Estimates, from a fitted model

Columns: ML-estimated mean atomic volume [Å³]; ML-estimated indentation hardness [GPa]; ML-estimated ΔH_f [eV/atom]
AlSiTe3 (P-3): 29.4, 1.89, -0.37
AgCl3Hg3Sb2: 26.7, 0.64, -0.50
FeGeIn4Se8: 26.3, 2.11, -0.53
F5H12N2NbSn5: 13.39, 1.47, -0.81
OPSe2Y3: 22.7, 5.2, -2.49
CaGa4Fe2S9: 20.8, 3.22, -1.02
IrNi5Sc: 12.76, 5.3, -0.33
AsNaO4Zn (Pnma): 13.76, 3.40, -1.83